Surrogate-model predictions

Crystal	Theory	Remark	W_sep [J/m^2]
PtO2 (010)/ZnF2 (100)	estimated r2SCAN+rVV10	-	2.44
Ta5Ge3 (110)/Nb (100)	estimated r2SCAN+rVV10	-	4.24
MgCu2 (111)/Mg2Sn (111)	estimated r2SCAN+rVV10	this method failed a lab check: work of separation	2.27
monoclinic MoO2 (100)/Pd5B2 (100)	estimated r2SCAN+rVV10	-	2.06
ScPt (110)/K3AuO (110)	estimated r2SCAN+rVV10	this method failed a lab check: work of separation	1.21
CdGeAs2 (101)/As2Te3 (201)	estimated r2SCAN+rVV10	-	0.34
Ta3Al2C (110)/Mg2Sn (110)	estimated r2SCAN+rVV10	this method failed a lab check: work of separation	2.14
HfTe2 (0001)/Ru (10-10)	estimated r2SCAN+rVV10	-	1.55
ScRh3 (111)/RhSi (111)	estimated r2SCAN+rVV10	-	3.98
PtSn2 (110)/Nb3Ge (110)	estimated r2SCAN+rVV10	-	2.82
Rh2P (100)/Pt2Si3 (10-10)	estimated r2SCAN+rVV10	-	4.75
ThSe2 (001)/BP (100)	estimated r2SCAN+rVV10	-	1.47
Zr3Si (100)/tetragonal BaTiO3 (100)	estimated r2SCAN+rVV10	this method failed a lab check: work of separation	2.97
Pm-3m ZrRu(100) on Fm-3m DyH2(111)	estimated r2SCAN+rVV10	-	3.09
Pnma Ca3AsN(100) on Pm-3m KZnF3(110)	estimated r2SCAN+rVV10	-	0.68
Rb2SnCl6 (110)/KMgH3 (110)	estimated r2SCAN+rVV10	-	0.27
Pt2Ge3 (100)/NbSe2 (0001)	estimated r2SCAN+rVV10	-	1.69
RbAlF4 (001)/Cs2Se3 (010)	estimated r2SCAN+rVV10	-	0.24
Pb (100)/InP (110)	estimated r2SCAN+rVV10	this method failed a lab check: work of separation	0.68
NbSe3 (10-1)/ThO2 (111)	estimated r2SCAN+rVV10	this method failed a lab check: work of separation	0.37
LiTl (111)/KPrS2 (0001)	estimated r2SCAN+rVV10	this method failed a lab check: work of separation	0.41
Pd3Sn (110)/K3P (10-10)	estimated r2SCAN+rVV10	this method failed a lab check: work of separation	1.28
ZrSi2 (010)/Ba3As2O8 (01-12)	estimated r2SCAN+rVV10	this method failed a lab check: work of separation	1.13
Fm-3m Rh(100) on Pm-3m ZrRu(110)	estimated r2SCAN+rVV10	-	5.4